Surrogate-model predictions

estimated r2SCAN+rVV10 gives a cubic ErSb(100)/trigonal SrMg2N2(0001) junction (remark: this method failed a lab check: work of separation) a work of separation of 0.9 J/m².
estimated r2SCAN+rVV10 gives a trigonal TiS2(0001)/orthorhombic Ca2Ge(001) junction a work of separation of 1.39 J/m².
estimated r2SCAN+rVV10 gives a tetragonal Ni2B(211)/trigonal CaZn2P2(10-11) junction (remark: this method failed a lab check: work of separation) a work of separation of 1.7 J/m².
estimated r2SCAN+rVV10 predicts that a hexagonal NiAs(10-10)/tetragonal CuGaS2(110) junction (remark: this method failed a lab check: work of separation) has a work of separation of 1.18 J/m².
estimated r2SCAN+rVV10 gives a cubic CoSi(100)/cubic CoAl(100) junction a work of separation of 4.93 J/m².
estimated r2SCAN+rVV10 gives Pm-3m LaPb3(110) on Pm-3n Nb3Ge(110) a work of separation of 2.89 J/m².
estimated r2SCAN+rVV10 gives a 413 MAX phase AlTi4N3(0001)/rutile-type IrO2(110) junction a work of separation of 5.67 J/m².
estimated r2SCAN+rVV10 gives a hexagonal Ta2GaC(0001)/trigonal Sb2Te(0001) junction a work of separation of 1.95 J/m².
estimated r2SCAN+rVV10 gives a tetragonal MoO2(100)/3C-Ag(100) junction a work of separation of 0.86 J/m².
estimated r2SCAN+rVV10 predicts that a hexagonal Nb3S4(10-10)/monoclinic Nb2Se(100) junction has a work of separation of 2.21 J/m².
estimated r2SCAN+rVV10 predicts that a tetragonal Sn(110)/cementite-type Cr3C(011) junction has a work of separation of 2.99 J/m².
estimated r2SCAN+rVV10 predicts that a cubic Fe(110)/tetragonal NbAs(101) junction has a work of separation of 3.72 J/m².
estimated r2SCAN+rVV10 gives a body-centered cubic Mo(111)/rhombohedral Ni3S2(01-12) junction a work of separation of 4.18 J/m².
estimated r2SCAN+rVV10 predicts that a rhombohedral YOF(0001)/cubic Ag2MoO4(111) junction has a work of separation of 0.6 J/m².
estimated r2SCAN+rVV10 predicts that I4/mcm Ba3SiO5(001) on P4/mbm KAlF4(001) has a work of separation of 0.99 J/m².
estimated r2SCAN+rVV10 gives a face-centered cubic Au(110)/cubic LaPb3(110) junction a work of separation of 2.18 J/m².
estimated r2SCAN+rVV10 gives a face-centered cubic Pd(110)/full-Heusler Co2FeAl(111) junction a work of separation of 3.95 J/m².
estimated r2SCAN+rVV10 gives P63/mmc Zn(0001) on R-3m HgIn(11-20) a work of separation of 1.02 J/m².
estimated r2SCAN+rVV10 predicts that a face-centered cubic Rh(111)/hexagonal Pd2Ge(10-10) junction has a work of separation of 3.59 J/m².
estimated r2SCAN+rVV10 predicts that P6/mmm NdGa2(0001) on P-3m1 SiTe2(0001) has a work of separation of 2.04 J/m².
estimated r2SCAN+rVV10 gives a D8m W5Si3(100)/cubic RuSi(100) junction (remark: this method failed a lab check: work of separation) a work of separation of 3.67 J/m².
estimated r2SCAN+rVV10 predicts that P63/mmc Ti2GaC(10-10) on R-3m CuRhO2(10-14) (remark: this method failed a lab check: work of separation) has a work of separation of 3.35 J/m².
estimated r2SCAN+rVV10 gives a hexagonal Nd(0001)/monoclinic Ta2O5(100) junction (remark: this method failed a lab check: work of separation) a work of separation of 1.85 J/m².
estimated r2SCAN+rVV10 gives a cubic Fe(100)/orthorhombic NiSi(111) junction a work of separation of 4.36 J/m².
estimated r2SCAN+rVV10 gives a hexagonal NbB2(10-11)/cubic ErAuSn(110) junction (remark: this method failed a lab check: work of separation) a work of separation of 2.29 J/m².
estimated r2SCAN+rVV10 gives a cubic LaCd(100)/anosovite-type Ta3N5(001) junction (remark: this method failed a lab check: work of separation) a work of separation of 2.85 J/m².
estimated r2SCAN+rVV10 gives Fd-3m Bi2Ir2O7(111) on P63/mmc Mg(0001) a work of separation of 3.07 J/m².
estimated r2SCAN+rVV10 predicts that a monoclinic TaTe2(20-1)/cubic ScPd3(111) junction has a work of separation of 1.54 J/m².
estimated r2SCAN+rVV10 predicts that a Mn5Si3-type Ti5Si3(10-10)/fcc Cu(100) junction has a work of separation of 3.87 J/m².
estimated r2SCAN+rVV10 predicts that a tetragonal V3B2(100)/TiSi2(010) [Fddd] junction has a work of separation of 4.58 J/m².
estimated r2SCAN+rVV10 predicts that an orthorhombic Pt2Ge3(201)/cubic LaH2(110) junction has a work of separation of 1.93 J/m².
estimated r2SCAN+rVV10 predicts that BaO-terminated BaTiO3(001) covered by Ga(010) (remark: this method failed a lab check: a work of adhesion's change between two substrates) has a work of separation of 0.59 J/m².